# Learned estimates of DFT results for materials that may not exist (not simulated directly)

We ran ML-r²SCAN on LaSb2 (Cmmm) and found that its largest phonon band gap is 0 cm⁻¹. We ran ML-r²SCAN on Sr7SnN6 (Pbcn) and found that its largest phonon band gap is 43 cm⁻¹. We ran ML-r2SCAN+rVV10 on Sr4Se3O (R-3m) and found that its largest phonon band gap is 36 cm⁻¹. We ran ML-r2SCAN+rVV10 on TaH4F (I-4) and found that its largest phonon band gap is 707 cm⁻¹. When Mg4ZnO5 (I-4m2) is calculated with ML-r²SCAN, the largest phonon band gap is 8 cm⁻¹. We ran ML-r²SCAN on LaIr (Pnma) and found that its largest phonon band gap is 0 cm⁻¹. We ran ML-r2SCAN+rVV10 on ordered Cs6K1.5Na1.5AlSb4 (P6_3/mmc) and found that its largest phonon band gap is 131 cm⁻¹. When MgGa4As2S4 (I-42d) is calculated with ML-r2SCAN+rVV10, the largest phonon band gap is 15 cm⁻¹.